Values estimated by a neural network for possibly hypothetical materials (not calculations).

[ML-DFT (r2SCAN)] Y2Pd5Au5 (No. 47): bulk modulus B = 141 GPa
[ML-DFT (r2SCAN)] crystalline MoNb/Al2O3 stack (remark: a learned potential made the glass): ideal work of separation with unrelaxed surfaces = 2.50 J/m2